{"compound": "Ca2PdP(111) surface", "space_group": "P21/m, No. 11", "method": "ML-r2SCAN", "E_vac − EF [eV]": 3.15}
{"compound": "cubic CuI(111)B covered by Sb2Te3(0001), coincidence cell 3", "method": "ML-r2SCAN+rVV10 with HSE06 band edges", "valence band lineup (Sb2Te3 measured from CuI) [eV]": 0.02}
{"compound": "NaAuZnSnTe4", "space_group": "I-4, No. 82", "system": "temperature: 300", "method": "ML-r2SCAN+rVV10", "lattice contribution to the thermal conductivity at room temperature (directional average, single isotope per element, r2SCAN + BTE) [W/mK]": 0.35}
{"compound": "LiBiTe2", "space_group": "P-3m1, No. 164", "system": "neutral Bi vacancy, under bismuth-rich conditions", "method": "ML-r2SCAN+rVV10", "defect formation energy [eV]": 2.44}
{"compound": "Zr2AsTe2 bilayer", "method": "ML-r2SCAN+rVV10", "remark": "this method failed a lab check", "work of adhesion (Wad) [J/m2]": 0.359}
{"compound": "ZnGa2GeN4", "space_group": "I-42m, No. 121", "system": "Ni substitutional on Ga", "method": "ML-HSE06", "remark": "further charges may be stable", "charge-state transition level (+1/0) referenced to the VBM [eV]": 0.04}
{"compound": "β-Ga2O3/β-Al1.5Ga0.5O3 on β-Al1.25In0.5Ga0.25O3(001)", "method": "an ML model of a dielectric-dependent hybrid with spin–orbit coupling", "remark": "this method failed a lab check", "conduction band lineup (β-Al1.5Ga0.5O3 measured from β-Ga2O3) [eV]": 1.26}
{"compound": "amorphous Ge26Sb30Te21Se23", "method": "ML-r2SCAN with HSE06's shift", "remark": "a learned potential made the glass; this method failed a lab check", "predicted Tauc gap energy ET [eV]": 0.51}
{"compound": "non-crystalline S51Ta33Al16", "method": "ML-r2SCAN+rVV10", "remark": "a learned potential made the glass", "modulus of elasticity [GPa]": 94}
{"compound": "amorphous Ge32Si7Te21Se40", "method": "ML-r2SCAN with HSE06's shift", "remark": "a learned potential made the glass; this method failed a lab check", "predicted Tauc gap energy ET [eV]": 0.94}
{"compound": "Nd2MnPtO6(001) surface", "space_group": "P21/c, No. 14", "method": "ML-r2SCAN+U", "remark": "4f levels left out", "ionization energy [eV]": 4.09}
{"compound": "Au5Sn deposited on CdZnTe2(110)", "method": "ML-r2SCAN", "interface energy [J/m2]": 0.34}
{"compound": "SrCo(CO3)2", "space_group": "P1, No. 1", "method": "ML-r2SCAN+U and HSE06", "ε∞": 2.86}
{"compound": "Ir impurity in Mo at T = 600 K", "method": "ML-r2SCAN", "Gibbs energy of GB segregation [eV]": -1.28}
{"compound": "Cu2ZnSnTe3S", "space_group": "Cm", "system": "Zn vacancy", "method": "ML-r2SCAN+rVV10 with HSE06 band edges", "remark": "further charges may be stable", "charge-state transition level (0/-1) referenced to the VBM [eV]": 0.03}
{"compound": "amorphous Se44Ga10Si7Te39", "method": "an ML model of a learned potential", "mass density (ρ) [g/cm^3]": 4.75}
{"compound": "Ca6Si6Ge2O9", "space_group": "Fm-3m, No. 225", "system": "at a temperature of 300 K", "method": "ML-r2SCAN", "lattice thermal conductivity κ_pure of isotopically pure material [W/mK]": 3.9}
{"compound": "Zr8C3N2(001) surface", "space_group": "C2/m, No. 12", "method": "ML-r2SCAN", "surface energy per unit area [J/m2]": 2.09}
{"compound": "La2CoRu3Sn4", "space_group": "P-4m2, No. 115", "system": "Co and Ru on each other's sites, charge: 0", "method": "ML-r2SCAN", "E_f (close antisite pair) [eV]": -0.12}
{"compound": "H33C24BrN6O5", "space_group": "C2/m", "method": "ML-r2SCAN", "lattice contribution to the thermal conductivity at room temperature (directional average, single isotope per element, r2SCAN + BTE) [W/mK]": 1.25}
{"compound": "non-crystalline TeO2-Ta2O5 (molar ratio 81.7:18.3)", "method": "ML-r2SCAN+rVV10", "remark": "a learned potential made the glass", "formation energy per atom [eV atom⁻¹]": -1.75}
{"compound": "Ca2Zn4Ti3In", "space_group": "P-4m2, No. 115", "method": "ML-r2SCAN", "modulus of rigidity (G) [GPa]": 32.3}
{"compound": "non-crystalline B42Ge32S26", "method": "ML-r2SCAN+rVV10", "remark": "a learned potential made the glass", "formation energy per atom [eV atom⁻¹]": -0.08}
{"compound": "H2LuYO4", "space_group": "I-4m2, No. 119", "method": "ML-PBE0", "E_form [eV atom⁻¹]": -2.66}